# ML estimates for known or invented materials (not first-principles results)

| compound | symmetry | method | conduction-band effective mass [m0] |
|---|---|---|---|
| K$_{5}$TbAtBrO$_{3}$ | #2 | ML-r2SCAN+rVV10 | 0.4 |
| NbAs3O8 | Pc | ML-r2SCAN meta-GGA | 1.7 |
| NaLiNb$_{2}$O$_{4}$ | #164 | ML-r2SCAN meta-GGA | 2.1 |
| La$_{6}$Bi$_{2}$Se$_{2}$O$_{11}$ | #2 | ML-r2SCAN meta-GGA | 1.0 |